Rough figures, taken from calculations and perturbed at random.

Here the metastable triple donor level (3+/2+) above E_v for a substitutional N impurity at the O site paired with a substitutional C impurity at the O site (NO–CO) in ordered Hf0.5Zr0.5O2 (Pc, monoclinic, ordered mixed crystal) (remark: a level of C_O–N_O may be missing) is given by approximate r2SCAN meta-GGA as 2.2 eV.
The entry for a substitutional Si impurity at the Ge site paired with a substitutional As impurity at the Ge site (SiGe–AsGe) in rutile GeO2 records the approximate HSE06 hybrid DFT metastable acceptor level (0/−) above E_v as 3.8 eV.
We report the approximate r2SCAN meta-GGA metastable acceptor level (0/−) above E_v for a substitutional N impurity at the O site paired with a substitutional N impurity at the O site (NO–NO) in ZrSiO4 (I4_1/amd, tetragonal) as about 3.21 eV.
Q: What is the approximate PBE0 metastable double acceptor level (−/2−) above E_v for an O interstitial defect (O_i) in β-Si3N4 (remark: the host may rearrange around O_i(-2))? A: about 2.85 eV.
The metastable acceptor level (0/−) above E_v that approximate HSE06 hybrid DFT assigns to a H interstitial defect paired with a substitutional Sc impurity at the Hf site (H_i–Sc_Hf) in ordered Hf0.5Zr0.5O2 (Pc, monoclinic, ordered mixed crystal) is about 5.90 eV.
Evaluating the metastable acceptor level (0/−) above E_v for a K interstitial defect paired with a substitutional Sn impurity at the Si site (K_i–Sn_Si) in quartz (SiO2) (P3_221, trigonal) (remark: the host may rearrange around Sn_Si–K_i(0); the host may rearrange around Sn_Si–K_i(-1)) with approximate HSE06 hybrid DFT gives about 4.2 eV.
As for a substitutional P impurity at the Si site paired with a substitutional La impurity at the Hf site (PSi–LaHf) in zircon-type HfSiO4, the metastable acceptor level (0/−) above E_v with approximate r2SCAN meta-GGA comes out at 5.77 eV.
For reference, the approximate HSE06 hybrid DFT metastable triple acceptor level (2−/3−) above E_v for Ge on Zr's site next to Y on Zr's site in monoclinic ZrO2 (P21/c) is 3.9 eV.
Method: approximate r2SCAN meta-GGA; property: metastable transition level (3−/4−) above E_v; structure: a Hf monovacancy paired with a substitutional Ti impurity at the Hf site (VHf–TiHf) in monoclinic HfO2 (remark: Ti_Hf–v_Hf(-4) may not be converged; Ti_Hf–v_Hf can rearrange into a lower defect); value: 1.02 eV.
The metastable transition level (6+/5+) above E_v that approximate HSE06 hybrid DFT assigns to a substitutional F impurity at the O site paired with a substitutional C impurity at the O site (FO–CO) in monoclinic ZrO2 is about 1.70 eV.
Approximate r2SCAN meta-GGA predicts the metastable double acceptor level (−/2−) above E_v for a substitutional Sr impurity at the Hf site (SrHf) in ordered Hf0.5Zr0.5O2 (Pc, monoclinic, ordered mixed crystal) to be about 0.3 eV.
Entry for Cl on S's site next to interstitial H in zinc-blende ZnS (F-43m) (remark: Cl_S–H_i(+2) is lower with its parts further apart): approximate HSE06 hybrid DFT metastable double donor level (2+/+) above E_v = 2.20 eV.
For the metastable double acceptor level (−/2−) above E_v of a substitutional La impurity at the Hf site paired with a substitutional F impurity at the O site (LaHf–FO) in baddeleyite-type HfO2, approximate HSE06 hybrid DFT yields 6.2 eV.
The entry for a H interstitial defect paired with a substitutional N impurity at the O site (H_i–N_O) in tetragonal rutile SnO2 records the approximate HSE06 hybrid DFT metastable transition level (4+/3+) above E_v as about 0.42 eV.
For the metastable double acceptor level (−/2−) above E_v of a substitutional N impurity at the O site paired with a substitutional C impurity at the O site (NO–CO) in polar orthorhombic HfO2 (Pca2_1, orthorhombic), approximate HSE06 hybrid DFT yields about 4.14 eV.
At the approximate HSE06 hybrid DFT level, the metastable double acceptor level (−/2−) above E_v for a substitutional Mg impurity at the Al site paired with a substitutional F impurity at the O site (MgAl–FO) in alpha-Al2O3 is about 7.44 eV.
